ML estimates (not calculations).

ML-r²SCAN predicts that the (211) Dy2 S4 Zn1 surface (Pnma, No. 62) (from the bulk band edges) (remark: 4f levels left out) has an ionization potential (IP) of 6.44 eV. ML-HSE06 gives As4 Mg1 Ni1 O12 (C2/c, No. 15) a high-frequency relative permittivity of 3.36. ML-r²SCAN predicts that Au4 Pt6 Rh15 Y40 (I4/mcm, No. 140) has a predicted bandgap of 0.00 eV. ML-r²SCAN gives Nb1 O13 P1 Pb4 Sn2 (Pmc21, No. 26) (temperature: 300) an isotopically pure average lattice thermal conductivity at 300 K (r2SCAN, BTE) of 0.88 W/mK. ML-r²SCAN predicts that a dilute Al dopant in C (P63/mmc, No. 194) has an enthalpy of solution from the pure element of 6.06 eV. an ML model of the study of a defect (r2SCAN+rVV10, against HSE06's band edges) gives the point defect H_i in Gd2 Mg1 Te4 (Fd-3m, No. 227) (remark: further charges may be stable) an E_form (mid-gap Fermi level, growth conditions favoring the defect) of 1.67 eV. ML-r²SCAN gives N1 O2 Sc4 Si1 (I4/mmm, No. 139) a predicted bandgap of 0.00 eV. ML-r²SCAN predicts that N1 O1 W1 (Pmn21, No. 31) has a predicted bandgap of 0.00 eV. ML-r2SCAN+rVV10 with HSE06 band edges predicts that the point defect B_Si in Si1 Te2 (P21/c, No. 14) (remark: further charges may be stable) has a (0/−) charge transition level above the VBM of 0.42 eV. ML-r2SCAN+rVV10 predicts that RbBe2Br5 (C2) has a predicted bandgap of 5.50 eV. ML-r2SCAN with HSE06 band edges gives V4As3 on Si(111) (remark: this method failed a lab check) a Schottky barrier height for electrons of 0.49 eV. ML-r2SCAN+rVV10 predicts that Fm-3m LiCl(100) grown on P-4m2 InGaP2(100) [zincblende (110)] (remark: this method failed a lab check) has a W_sep of 0.29 J/m^2. ML-r2SCAN with HSE06 band edges predicts that the point defect Fe_Li in B1 Li5 O4 (Pbca, No. 61) (remark: further charges may be stable) has a (+/0) charge transition level above the VBM of 4.87 eV. ML-r2SCAN+rVV10 with HSE06 band edges predicts that Sr(111) bonded to CaF2(110) (fluorite structure) has a Schottky barrier height for electrons of 1.80 eV. ML-r²SCAN gives Er1 Pt1 Si2 Zn12 (C2/m, No. 12) a plasma energy of 4.55 eV. ML-r2SCAN+rVV10 gives Ga1 Li1 S5 Zn3 (P1, No. 1) a G-modulus of 30.7 GPa. ML-PBEsol+U predicts that MgNiSn2Mo3O13 (P-1) (remark: without LO-TO splitting) has a maximum zone-center phonon frequency (no LO-TO splitting) of 909 cm⁻¹. ML-r2SCAN+rVV10 gives Cd(0001) on Mo-ended Mo3Si(110) (A15 structure) (remark: this method failed a lab check) a W_sep of 2.62 J/m^2. ML-r2SCAN+U+rVV10 predicts that Br11 Co1 Pu1 Rb5 (C2/c, No. 15) (remark: without LO-TO splitting) has a maximum zone-center phonon frequency (no LO-TO splitting) of 199 cm⁻¹. ML-r2SCAN+rVV10 predicts that Al2 Ca1 Se6 (Cmce, No. 64) has a predicted bandgap of 1.95 eV. ML-r²SCAN gives the (02-21) Ta3 W5 surface (R-3m, No. 166) a WF of 4.17 eV. ML-r²SCAN predicts that MgGa2 on 4H-SiC(0001) has an interface energy E_int of 1.40 J/m^2. ML-r2SCAN+rVV10 predicts that the point defect V_Te (q = 0) in In1 Rb1 Te2 (I-42d, No. 122) (μ_Te at the Te-rich limit) has a defect formation energy of 1.97 eV. ML-HSE06 predicts that Mg1 O5 Sr2 Zn2 (P2/c, No. 13) has a high-frequency relative permittivity of 3.51.